According to ML-r2SCAN+rVV10, Al3Sc(111)/AlPO4(10−12) (remark: this method failed a lab check) has a work of separation of 0.7 J/m².

According to ML-r2SCAN+rVV10, Pb(111)/MoN-terminated MoN(11−20) (remark: this method failed a lab check) has a work of separation of 1.7 J/m².

According to ML-r2SCAN+rVV10, Sb(0001) on NiSi2(110) (fluorite structure) (remark: this method failed a lab check) has a work of separation of 0.7 J/m².

According to ML-r2SCAN+rVV10, Au(001)/SnO2(110) (remark: this method failed a lab check) has a work of separation of 1.2 J/m².

According to ML-r2SCAN+rVV10, Pd(111)/diamond-type C(111) (remark: this method failed a lab check) has a work of separation of 2.1 J/m².

At the ML-r2SCAN+rVV10 level, Bi(0001)/MoB2(10−14) (remark: this method failed a lab check) shows a work of separation of 1.2 J/m².

According to ML-r2SCAN+rVV10, Nb(110)/LaOBr(001) (remark: this method failed a lab check) has a work of separation of 0.6 J/m².

At the ML-r2SCAN+rVV10 level, Ce(111)/Pb-terminated PbTiO3(100) (remark: this method failed a lab check) shows a work of separation of 1.4 J/m².

At the ML-r2SCAN+rVV10 level, Ru(0001) on Zr-ended CaZrO3(010) (orthorhombic perovskite structure) (remark: this method failed a lab check) shows a work of separation of 1.7 J/m².

At the ML-r2SCAN+rVV10 level, Ag(111)/PbWO4(001) (remark: this method failed a lab check) shows a work of separation of 0.5 J/m².

According to ML-r2SCAN+rVV10, CuPd(110)/HfC(001) (remark: this method failed a lab check) has a work of separation of 2.9 J/m².

At the ML-r2SCAN+rVV10 level, CuPd(110) on IrSi(011) (MnP structure) (remark: this method failed a lab check) shows a work of separation of 3.4 J/m².